Estimates, from a fitted model

ML-estimated forbidden gap [electronvolts]:
Sc3AsO3 | 1.25
La1.85Lu0.15NCl3 (Ibam, no. 72) | 4.16
Cd3Ho2P4 | 1.17
FeSe0.6S0.4 | 0.83
Ag2NiCaS2O4 | 2.01
Al3Mg3N5 | 4.49
MgSi0.6Ge0.4N2 | 4.81
Yb6O7 | 0.60
Ni2BeO3 | 3.86
Al3.89C2.9N0.1 | 2.29
BaO3 | 3.66
Sr0.1Mg0.9O | 7.00
TiDyKO4 | 3.91
Ca2.4Sr0.6N2 | 1.94
Mo2HoO3F9 | 4.23
TaCrBa2O6 (Fm-3m, no. 225) | 2.62
Pnma CaSbNO2 | 2.73
Zn4Cs9RbGe4S17 | 3.36
NaRb2PO4 | 6.03
Al2Li2GeSe6 (Cc, no. 9) | 2.82
Cs2Ge0.98Si0.02SnBr6 | 1.98
Rb3Ag8Se6 | 0.97
Mg3Te2S (Cc, no. 9) | 3.50
As0.85P0.15 | 0.37